Surrogate-model predictions for real and hypothetical materials (not simulated directly).

| crystal | space group | case | method | remark | result |
|---|---|---|---|---|---|
| yttrium thallium vanadium silicide (Y3TlV2Si12) | P6_3/mcm, No. 193 | - | ML-r²SCAN | - | shear modulus 72 GPa |
| BiMgIO6 | C2/m, No. 12 | - | ML-r²SCAN | - | estimated E_gap 2.51 eV |
| calcium indium arsenide (Ca5In2As6) | Pbam, No. 55 | - | ML-r2SCAN+rVV10 | - | estimated E_gap 0.50 eV |
| TiRhSb | F-43m | Er on Rh's site, in the growth that favours it most | ML-r2SCAN+rVV10 with HSE06 band edges | further charges may be stable | formation energy (EF = Eg/2) 3.86 eV |
| β-Ga2O3(-201) covered by MnCu2Al | - | - | ML-r2SCAN with HSE06 band edges | this method failed a lab check | n-SBH -0.13 eV |
| Au15AgAl4 intermetallic | P-6m2, No. 187 | V_Al^{0} defect, Al-rich | ML-r²SCAN | - | defect formation energy 0.97 eV |
| interface of In0.4375Ga0.5625As0.3125P0.6875 with MgS0.5625Se0.125Te0.3125 (substrate: InP(001)) | - | - | ML-HSE06 with spin–orbit coupling | this method failed a lab check | CBO (second layer relative to the first layer) 0.84 eV |
| LaZn4GeAsP4 | Cc | As on P's site, in the growth that favours it most | ML-r2SCAN with HSE06 band edges | further charges may be stable | formation energy (EF = Eg/2) -0.02 eV |
| Bi4Ti3Ca8Ba6O30 | C2, No. 5 | Ba_i defect | ML-r2SCAN with HSE06 band edges | further charges may be stable | ε(+/0) − Ev 2.66 eV |
| Ir33Ag7 intermetallic | P1, No. 1 | (001) facet | ML-RPBE | - | ΔE_ads(COOH) at the RPBE level -0.17 eV |
| RuIr6Ba5BrO18 | Pm, No. 6 | - | ML-r2SCAN, quasi-harmonic to first order | - | average linear CTE at room temperature (r2SCAN) 8.5 ×10⁻⁶ K⁻¹ |
| amorphous As88Sr12 oxide | - | - | an ML model of a learned potential | - | density 3.71 g/cc |
| interface of Al0.5625Ga0.4375As0.25Sb0.75 with indium antimonide (substrate: InAs(001)) | - | - | ML-HSE06 with spin–orbit coupling | this method failed a lab check | CBO (second layer relative to the first layer) -0.45 eV |
| a-(SiO2)0.765(Al2O3)0.198(Ta2O5)0.037 | - | - | ML-HSE06 | a learned potential made the glass | estimated energy gap including band tails 5.50 eV |
| SrHfB2O6 | R-3, No. 148 | - | ML-r²SCAN | - | direction-averaged phonon thermal conductivity of the isotopically pure crystal at room temperature from the Boltzmann transport equation with r2SCAN 4.9 W/m-K |
| rubidium titanium oxide (Rb2Ti4O7) | P-1, No. 2 | - | ML-r²SCAN | - | direction-averaged phonon thermal conductivity of the isotopically pure crystal at room temperature from the Boltzmann transport equation with r2SCAN 4.4 W/m-K |